A machine-learned model estimated all of the following values to approximate the stated functional; they are not calculations or measurements. Some random noise has been added.

ML-estimated r2SCAN+rVV10 separation energy per unit area (after relaxation, impurity kept on the side that minimizes the energy) for CuAu (101) on rock salt-type lithium fluoride (001) with 1.3e15 manganese atoms per square centimetre trapped beneath the film (remark: this method failed a lab check: a work of adhesion's change between two substrates): 1.1 J/m2.
For a film of osmium (0001) on δ-MoN-type molybdenum mononitride (0001) with 7.0e14 hydrogen atoms per square centimetre at the interface (remark: this method has passed no lab check, and failed one on pairs that react), the ML-estimated r2SCAN+rVV10 work of adhesion (energy per area to part the interface into relaxed surfaces, leaving the impurity where the energy is lower) is 2.7 J/m2.
ML-estimated r²SCAN puts the separation energy per unit area (after relaxation, impurity kept on the side that minimizes the energy) for a layer of bismuth (0001) on a substrate of tugarinovite-type molybdenum dioxide (-101) with sulfur at 5.9 atoms per nm² sandwiched between them (remark: not checked against measurements) at 0.0 J/m2.
At the ML-estimated r²SCAN level, the relaxed separation energy per unit area for an interface holding 1.3e15 atoms/cm² of carbon between palladium (111) and hafnium oxide (111) (baddeleyite type) (remark: not checked against measurements) is 0.2 J/m2.
The ML-estimated r²SCAN relaxed separation energy per unit area for the interface between palladium (111) and wurtzite-type zinc oxide (10-10) containing an amount of chlorine equivalent to 2/3 ML (remark: not checked against measurements) is about 0.4 J/m2.
For the work of separation (relaxed separated slabs minus the joined interface, per unit area, with the impurity on its preferred side) of cobalt aluminide (110) on rhombohedral MoB2-type molybdenum diboride (10-14) with chlorine impurities at 1.0e15 cm⁻² where the two meet (remark: this method has passed no lab check, and failed one on pairs that react), ML-estimated r2SCAN+rVV10 yields 0.95 J/m2.
Q: What is the ML-estimated r2SCAN+rVV10 relaxed separation work (lower of the values for leaving the impurity on the film or on the substrate) for a layer of ruthenium (0001) on a substrate of germanium dioxide (0001) (quartz type) with an amount of boron equivalent to 0.38 ML sandwiched between them (remark: this method failed a lab check: a work of adhesion's change between two substrates)? A: 2.08 J/m2.
The interfacial work of separation obtained with ML-estimated r2SCAN+rVV10 for an overlayer of tungsten (110) on bixbyite-type scandium oxide (110) with an amount of oxygen equivalent to 0.56 ML at the buried interface (remark: this method failed a lab check: a work of adhesion's change between two substrates) is 1.72 J/m2.
With the ML-estimated r2SCAN+rVV10 functional, the work of separation for a film of zinc (0001) on CrB-type tantalum monoboride (111) with silicon at 8.6 atoms per nm² at the interface (remark: this method has passed no lab check, and failed one on pairs that react) works out to 1.1 J/m2.
The ML-estimated r²SCAN result for the film-substrate work of separation (including relaxation, with the impurity remaining on the surface where it is more stable) of the indium (101)/zirconia (111) (baddeleyite type) junction incorporating oxygen at 5.4 atoms per nm² (remark: not checked against measurements) is 1.1 J/m2.
As for the silver (111)/Ti-terminated Mn5Si3-type pentatitanium trisilicide (10-11) interface after the addition of 13.1 chromium atoms per square nanometre (remark: this method has passed no lab check, and failed one on pairs that react), the impurity-modified work of separation with ML-estimated r2SCAN+rVV10 comes out at about 2.7 J/m2.
When Ta-terminated tantalum nitride (0001) (ε-TaN type) covered first with 4.3e14 phosphorus atoms per square centimetre and then with nickel (001) (remark: not checked against measurements) is treated with ML-estimated r²SCAN, the work of separation (relaxed, with the impurity staying on whichever surface gives the lower energy) is 4.9 J/m2.
The ML-estimated r²SCAN value of the separation energy per unit area (after relaxation, impurity kept on the side that minimizes the energy) for the indium (101)/FeB-type hafnium monosilicide (111) boundary decorated with an amount of boron equivalent to 1 ML (remark: not checked against measurements) is 0.6 J/m2.
The value we adopt for the ML-estimated r2SCAN+rVV10 interfacial work of separation (both surfaces relaxed, impurity retained by the one that binds it more strongly) of ruthenium (0001) bonded to silicon nitride (10-10) (β-silicon nitride type) with 0.57 ML of chlorine in between (remark: this method failed its lab check) is 0.9 J/m2.
Within ML-estimated r2SCAN+rVV10, the relaxed separation work for lanthanum (111) in contact with B-terminated CuAl2-type ditantalum boride (001) across an interface containing 4.5e14 atoms/cm² of chlorine (remark: this method has passed no lab check, and failed one on pairs that react) comes to 2.2 J/m2.
Q: What is the ML-estimated r2SCAN+rVV10 relaxed separation work (lower of the values for leaving the impurity on the film or on the substrate) for an overlayer of indium (101) on Al-terminated aluminium diboride-type aluminum diboride (0001) with 4.3e14 atoms/cm² of nitrogen at the buried interface (remark: this method has passed no lab check, and failed one on pairs that react)? A: 0.89 J/m2.
Question: For Cu<sub>3</sub>Au (111)/Al-terminated 211 MAX-type Ti<sub>2</sub>AlN (0001) with 4.0e14 zirconium atoms per square centimetre between film and substrate (remark: not checked against measurements), what is the relaxed interfacial work of separation in ML-estimated r²SCAN? Answer: 2.5 J/m2.
